ML estimates:

crystal; space group; functional; maximum theoretical PV efficiency for a 0.5-micrometer-thick absorber (direct absorption only) [%]
Cs2VSb2; Ibam; ML-r2SCAN+rVV10 shifted to the HSE06 gap; 24
K5AuO2Br2; Pbam; ML-r2SCAN+rVV10 shifted to the HSE06 gap; 0
AlNbCl8; Cmcm; ML-r2SCAN+rVV10 shifted to the HSE06 gap; 1
Sr3Te2S; I4/mmm; ML-r2SCAN+rVV10 shifted to the HSE06 gap; 4
Rb3Mn2ZnF9; P-3m1; ML-r2SCAN shifted to the HSE06 gap; 0
KRbNaAs; Cm; ML-r2SCAN shifted to the HSE06 gap + SOC; 17
MgAl2SiO6; P321; ML-r2SCAN shifted to the HSE06 gap; 0
Ba2YInTe5; Cmc21; ML-r2SCAN+rVV10 shifted to the HSE06 gap; 28
Lu2Ga5CuAg2Te12; P2; ML-r2SCAN shifted to the HSE06 gap + SOC; 23
Rb2MnSnCl6; R-3; ML-r2SCAN+rVV10 shifted to the HSE06 gap; 0
Bi2Se2Te; Pnma; ML-r2SCAN shifted to the HSE06 gap + SOC; 21
Sr9Ca3Al2Ga6N16; C2/c; ML-r2SCAN shifted to the HSE06 gap; 4
Ba2NaCaAlH4Br6; P1; ML-r2SCAN shifted to the HSE06 gap; 0
ordered KBr0.25Cl0.75; P3; ML-r2SCAN+rVV10 shifted to the HSE06 gap; 0
AlY5N6; C2/m; ML-r2SCAN shifted to the HSE06 gap; 16
ordered Sr0.75Ca0.25O; Pm-3m; ML-r2SCAN shifted to the HSE06 gap; 0
SrGe2Br6; C2/m; ML-r2SCAN+rVV10 shifted to the HSE06 gap; 1
KRbGa2; Amm2; ML-r2SCAN shifted to the HSE06 gap + SOC; 11
KNa2AlF6; R3; ML-r2SCAN shifted to the HSE06 gap; 0
DyMg(SeO3)2F; P21/c; ML-r2SCAN shifted to the HSE06 gap; 0
Ba3Ac2Mg6Bi6Sb2; P63/m; ML-r2SCAN+rVV10 shifted to the HSE06 gap; 20
Ti12H24CoN18Se10; P-1; ML-r2SCAN+rVV10 shifted to the HSE06 gap; 19
ZnInGaTeO3; P1; ML-r2SCAN+rVV10 shifted to the HSE06 gap; 17
K2TaSCl5; I4mm; ML-r2SCAN shifted to the HSE06 gap; 1